Estimates from a network trained on simulations for real and hypothetical materials (not first-principles results):

Calculations on Rb4GaSbCl12 (P4/mmm, tetragonal) with ML-r2SCAN+U+rVV10 yield an effective mass of conduction electrons within the a–b plane of 0.8 m_0.

Calculations on intermetallic NaPb (I4_1/acd, tetragonal) with ML-r2SCAN yield an effective mass of conduction electrons within the a–b plane of 0.22 m_0.

With ML-r2SCAN+U, we obtain for Fr2LiMnF6 (I4/mmm) an effective mass of conduction electrons within the a–b plane of 7 m_0.

With ML-r2SCAN, we obtain for Ag2HgSiS4 (I-42m, tetragonal) an effective mass of conduction electrons within the a–b plane of 0.18 m_0.